Values estimated by a neural network:

formula & symmetry & theory & remark & result \\
\hline
a-Se$_{66}$As$_{20}$Te$_{14}$ & - & ML-DFT-HSE06 & a learned potential made the glass & predicted gap without tail states 1.85 eV \\
(120) Mg$_{14}$ZrBi surface & Amm2 & ML-DFT-r2SCAN & - & adsorption energy of H by r2SCAN -0.53 eV \\